At the ML-r²SCAN+rVV10 with HSE06 band edges level, 1L-WSi₂N₄ supported on Td-MoTe₂ (remark: this method failed a lab check) shows an electron barrier of 1.7 eV.
According to ML-r2SCAN meta-GGA, Ga₂RhV₅ (P4̄m2) has a phonon-limited resistivity at 300 K of 82 μΩ cm.
At the ML-r²SCAN+rVV10 level, amorphous Ge20Si4Te52Se24 (remark: a learned potential made the glass) shows a density of 4.9 g/cm³.
At the ML-r2SCAN meta-GGA level, V3B2 on 6H-SiC(0001) shows an interface energy of 2.7 J/m².
At the ML-r²SCAN, quasi-harmonic to first order level, Ba3SnO5 (C2) shows a mean linear thermal expansion at 300 K by r2SCAN of 13 10⁻⁶/K.
According to an ML model of a learned potential, a-Si₀.₇₄Al₀.₁₆Y₀.₁O₁.₈₇ has a density of 2.5 g/cm³.
According to ML-r²SCAN+rVV10, P21/c MoO2(010) on P-6m2 WC(10-10) (remark: this method failed a lab check) has a work of separation of 2.0 J/m².
At the ML-r²SCAN+rVV10 with HSE06 band edges level, TiAl (101) on MgCO₃ (101̄4) shows an electron barrier of 2.2 eV.